A fitted model's guesses for materials that may not exist (not calculations):

Calculations on the (010) surface of LiMnO2 (space group Pmmn) with ML-r2SCAN yield a VBM depth below vacuum of 4.6 eV.

With ML-r2SCAN, we obtain for the (01-12) face of CaHgTeS (space group P3m1) a VBM depth below vacuum of 5.2 eV.

With ML-r2SCAN, we obtain for the (201) face of ordered Rb0.5K0.5TlO (space group Cm) a VBM depth below vacuum of 3.1 eV.

With ML-r²SCAN+rVV10, we obtain for the (10-11) surface of Ru2TeS3 (space group R3) a VBM depth below vacuum of 4.9 eV.

Calculations on the (11-2) face of frolovite (calcium metaborate tetrahydrate) with ML-r²SCAN+rVV10 yield a VBM depth below vacuum of 6.3 eV.

With ML-r2SCAN, we obtain for the (102) face of SrCd2As2 (space group Pnma) a VBM depth below vacuum of 3.9 eV.

With ML-r²SCAN+rVV10, we obtain for the (110) face of Al2Se5 (space group I4/m) a VBM depth below vacuum of 5.8 eV.

Calculations on the (101) face of BiSbSeS2 (space group Pnma) with ML-r²SCAN+rVV10 yield a VBM depth below vacuum of 5.8 eV.

Calculations on the (120) face of Si2AlP (space group Pna21) with ML-r2SCAN yield a VBM depth below vacuum of 5.1 eV.

With ML-r2SCAN, we obtain for the (001) face of SrSiP2 (space group C2/c) a VBM depth below vacuum of 4.5 eV.

Calculations on the (110) surface of ScTaO4 (space group I41) with ML-r2SCAN yield a VBM depth below vacuum of 7.7 eV.

With ML-r2SCAN, we obtain for the (20-1) face of GaAlSe3 (space group C2/c) a VBM depth below vacuum of 6.0 eV.

With ML-r2SCAN, we obtain for the (010) face of K3Bi2V3O12 (space group C2/c) a VBM depth below vacuum of 5.5 eV.

Calculations on the (10-17) face of K4CoIr3S8 (space group R-3m) with ML-r2SCAN yield a VBM depth below vacuum of 3.5 eV.

With ML-r²SCAN+rVV10, we obtain for the (1-20) face of Tl2HgPaBr6 (space group P1) a VBM depth below vacuum of 4.9 eV.

Calculations on the (116) face of B2MoO6 (space group I41/acd) with ML-r2SCAN yield a VBM depth below vacuum of 8.1 eV.

Calculations on the (100) surface of AlSbO4 (space group I41md) with ML-r2SCAN yield a VBM depth below vacuum of 7.9 eV.

Calculations on the (100) face of diphosphorus triselenide (space group P21/m) with ML-r²SCAN+D4 yield a VBM depth below vacuum of 5.3 eV.

Calculations on the (11-20) face of BiAlO3 (space group R3c) with ML-r2SCAN yield a VBM depth below vacuum of 6.3 eV.

Calculations on the (110) surface of Na3NbSe4 (space group P-421c) with ML-r2SCAN yield a VBM depth below vacuum of 4.8 eV.

With ML-r2SCAN, we obtain for the (10-1) face of Fr2CsAlF6 (space group P1) a VBM depth below vacuum of 6.0 eV.

With ML-r²SCAN+D4, we obtain for the (112) surface of K2PtS2 (space group Immm) a VBM depth below vacuum of 3.8 eV.

With ML-r2SCAN, we obtain for the (010) face of nickel metaphosphate (space group P-1) a VBM depth below vacuum of 8.1 eV.

With ML-r²SCAN+rVV10, we obtain for the (21-34) face of Ho3GaO6 (space group R-3) (remark: 4f levels left out) a VBM depth below vacuum of 5.0 eV.

Calculations on the (001) surface of NiFe4B12N12Se3Te2 (space group C2/m) with ML-r2SCAN yield a VBM depth below vacuum of 4.7 eV.

Calculations on the (100) face of SrEuH2Cl2 (space group P4mm) with ML-r²SCAN+rVV10 yield a VBM depth below vacuum of 2.6 eV.

Calculations on the (100) face of Li2ZnF4 (space group P4122) with ML-r2SCAN yield a VBM depth below vacuum of 7.6 eV.

With ML-r²SCAN+rVV10, we obtain for the (0001) surface of MgBaP2S6 (space group P-31c) a VBM depth below vacuum of 6.4 eV.

With ML-r2SCAN, we obtain for the (112) face of BeTiN2 (space group I41/amd) a VBM depth below vacuum of 5.1 eV.

Calculations on the (10-14) surface of Rb2Ba5F12 (space group R-3m) with ML-r²SCAN+rVV10 yield a VBM depth below vacuum of 6.5 eV.

Calculations on the (010) face of ordered Mg0.5Cd0.5SO4 (space group P-1) with ML-r2SCAN yield a VBM depth below vacuum of 8.2 eV.

Calculations on the (001) surface of Re3Se4Cl (space group P-1) with ML-r²SCAN+rVV10 yield a VBM depth below vacuum of 6.1 eV.